Estimates for ideal, clean interfaces

ML-r2SCAN+rVV10 predicts that Fm-3m SrO(100) on Cmcm La3TaO7(100) has a work of separation of 0.77 J m-2.